These calculated values have been blurred a little, so none is exact

approximate HSE06 run on monoclinic HfO2 (space group P21/c), Mg_Hf-Cu_i complex finished: ε(+2/+1) referenced to the valence band edge = 0.32 eV
approximate HSE06 run on cubic Sc2O3, complex of an oxygen vacancy and a vacant scandium site finished: -1/-2 ionization level above the VBM = 4.22 eV